Approximate values from a learned model for materials that may not exist (not simulated directly).

At the ML-r2SCAN+rVV10 with HSE06 band edges level, a vacancy on the phosphorus sublattice (V_P) in YPSe3 (space group Pc) (remark: further charges may be stable) shows a transition level above valence band (0/-1) of 0.82 eV.
According to ML-HSE06, a fluorine-on-sulfur substitution (F_S) in WS2 (space group R3m) (remark: further charges may be stable) has a transition level above valence band (0/-1) of 1.36 eV.
At the ML-r2SCAN with HSE06 band edges level, a vacancy on the cadmium sublattice (V_Cd) in SnCdCu2Se4 (space group I-42m) (remark: further charges may be stable) shows a transition level above valence band (0/-1) of 0.03 eV.
According to ML-r2SCAN+rVV10 with HSE06 band edges, a nitrogen-on-selenium substitution (N_Se) in Nb2Se9 (space group P-1) (remark: further charges may be stable) has a transition level above valence band (0/-1) of 0.99 eV.